ML-DFT (r2SCAN) gives amorphous Si79B11Al10 oxynitride with 14% N (remark: a learned potential made the glass) a DC dielectric constant of 4.46.

ML-DFT (r2SCAN) predicts that amorphous Hf50Ti40Ge10 oxide (remark: a learned potential made the glass) has a DC dielectric constant of 20.5.

ML-DFT (r2SCAN) gives amorphous Mg72Ti28 oxide (remark: a learned potential made the glass) a DC dielectric constant of 14.7.

ML-DFT (r2SCAN) gives melt-quenched amorphous Si18Te51S31 (remark: a learned potential made the glass) a DC dielectric constant of 15.4.

ML-DFT (r2SCAN) predicts that melt-quenched amorphous 79.5TiO2-20.5Ta2O5 (mol%) (remark: a learned potential made the glass) has a DC dielectric constant of 26.1.

ML-DFT (r2SCAN) predicts that melt-quenched amorphous Zr0.75Nb0.25O0.891N0.823 (remark: a learned potential made the glass) has a DC dielectric constant of 30.4.

ML-DFT (r2SCAN) gives melt-quenched amorphous 65.8ZrO2-25.5La2O3-8.7Ta2O5 (mol%) (remark: a learned potential made the glass) a DC dielectric constant of 24.0.

ML-DFT (r2SCAN) gives amorphous As49Zn33Hf18 oxide (remark: a learned potential made the glass) a DC dielectric constant of 11.6.

ML-DFT (r2SCAN) gives melt-quenched amorphous 67Y2O3-33B2O3 (mol%) (remark: a learned potential made the glass) a DC dielectric constant of 14.3.

ML-DFT (r2SCAN) gives melt-quenched amorphous 56.8PbO-18.3B2O3-24.9HfO2 (mol%) (remark: a learned potential made the glass) a DC dielectric constant of 16.8.

ML-DFT (r2SCAN) gives amorphous N31Y26Zr25Si18 oxide (remark: a learned potential made the glass) a DC dielectric constant of 13.9.

ML-DFT (r2SCAN) predicts that melt-quenched amorphous 42.9Y2O3-17.6Al2O3-31.9HfO2-7.6Ta2O5 (mol%) (remark: a learned potential made the glass) has a DC dielectric constant of 17.4.

ML-DFT (r2SCAN) predicts that amorphous Ta78Ge22 oxide (remark: a learned potential made the glass) has a DC dielectric constant of 15.4.

ML-DFT (r2SCAN) predicts that amorphous Ni39Si36Al25 oxide (remark: a learned potential made the glass) has a DC dielectric constant of 7.28.

ML-DFT (r2SCAN) gives melt-quenched amorphous 46La2O3-40.9SiO2-13.1WO3 (mol%) (remark: a learned potential made the glass) a DC dielectric constant of 17.9.

ML-DFT (r2SCAN) predicts that amorphous Ge29Ga28Sn22W21 oxide (remark: a learned potential made the glass) has a DC dielectric constant of 9.6.